Estimated by a model fitted to DFT

{"formula": "F-43m InAs(100)/P4₂/mnm MgH₂(110) stack", "xc": "ML-r²SCAN+rVV10", "work of separation [J/m²]": 0.62}
{"formula": "P-3m1 Mg₃Sb₂(10-11)/R-3m NaYS₂(0001) stack", "xc": "ML-r²SCAN+rVV10", "work of separation [J/m²]": 0.62}
{"formula": "Cmc2₁ WP₂(010)/P-3m1 SiTe₂(0001) stack", "xc": "ML-r²SCAN+rVV10", "work of separation [J/m²]": 0.33}
{"formula": "P4₂/mnm GeO₂(110)/Fm-3m SrF₂(110) stack", "xc": "ML-r²SCAN+rVV10", "work of separation [J/m²]": 0.66}
{"formula": "P6₃/mmc Re(10-11)/Fm-3m Cu(100) stack", "xc": "ML-r²SCAN+rVV10", "work of separation [J/m²]": 4.21}
{"formula": "Fm-3m TiC(100)/Pnnm CaCl₂(100) stack", "xc": "ML-r²SCAN+rVV10", "remark": "this method failed a lab check: work of separation", "work of separation [J/m²]": 0.23}
{"formula": "Pnma Sb₂S₃(100)/Pnma LaGaO₃(001) stack", "xc": "ML-r²SCAN+rVV10", "work of separation [J/m²]": 0.39}
{"formula": "P-3m1 Sc₂C(0001)/P6₃/mmc Ru₂B₃(10-12) stack", "xc": "ML-r²SCAN+rVV10", "work of separation [J/m²]": 3.87}
{"formula": "Ce(111) on TaN-ended TaN(11−21) (ε-TaN structure)", "xc": "ML-r²SCAN+rVV10", "remark": "this method has passed no lab check, and failed one on pairs that react", "work of separation [J/m²]": 3.44}
{"formula": "Cmcm HfGe2(010) on P63/mmc Ta4AlC3(0001)", "xc": "ML-r²SCAN+rVV10", "work of separation [J/m²]": 4.32}
{"formula": "P-62m Pd₂Si(10-10)/I4/mmm In(101) stack", "xc": "ML-r²SCAN+rVV10", "work of separation [J/m²]": 2.05}
{"formula": "Rh(111) coating on HfC(110)", "xc": "ML-r²SCAN+rVV10", "remark": "this method has passed no lab check, and failed one on pairs that react", "work of separation [J/m²]": 5.12}
{"formula": "P6/mmm MgB₂(10-11)/P6/mmm NdGa₂(0001) stack", "xc": "ML-r²SCAN+rVV10", "work of separation [J/m²]": 2.37}
{"formula": "P63/mmc Zr(0001) on P63/mmc Ru2B3(10-10)", "xc": "ML-r²SCAN+rVV10", "work of separation [J/m²]": 5.39}
{"formula": "C2/m CoGe(001)/I4₁/amd YSi₂(103) stack", "xc": "ML-r²SCAN+rVV10", "work of separation [J/m²]": 3.18}
{"formula": "Fm-3m LaTe(100)/P6₃/mmc La(0001) stack", "xc": "ML-r²SCAN+rVV10", "work of separation [J/m²]": 1.22}
{"formula": "Im-3m Ta(110)/P6₃/mmc BaAgSb(10-10) stack", "xc": "ML-r²SCAN+rVV10", "remark": "this method failed a lab check: work of separation", "work of separation [J/m²]": 1.47}
{"formula": "P6₃/m Ti₃Se₄(11-20)/R-3m Sb₂Te₃(0001) stack", "xc": "ML-r²SCAN+rVV10", "remark": "this method failed a lab check: work of separation", "work of separation [J/m²]": 0.2}
{"formula": "Fm-3m Pt(100)/I-42d AgAlS₂(101) stack", "xc": "ML-r²SCAN+rVV10", "remark": "this method failed a lab check: work of separation", "work of separation [J/m²]": 2.12}
{"formula": "Fm-3m ScAs(100)/P-4m2 Si₃Ge(110) [diamond structure (100)] stack", "xc": "ML-r²SCAN+rVV10", "remark": "this method failed a lab check: work of separation", "work of separation [J/m²]": 1.62}
{"formula": "I4/mcm Ta₂B(101)/Fm-3m LaSb(100) stack", "xc": "ML-r²SCAN+rVV10", "work of separation [J/m²]": 2.19}
{"formula": "Pm-3m VTc(110) on P-3m1 Zr5Te6(10-11)", "xc": "ML-r²SCAN+rVV10", "work of separation [J/m²]": 2.14}
{"formula": "R3m NiS(02-21) on I4/mmm VNi3(001)", "xc": "ML-r²SCAN+rVV10", "work of separation [J/m²]": 3.4}
{"formula": "P6₃/m Ti₃Se₄(10-10)/F-43m CuI(110) stack", "xc": "ML-r²SCAN+rVV10", "remark": "this method failed a lab check: work of separation", "work of separation [J/m²]": 0.74}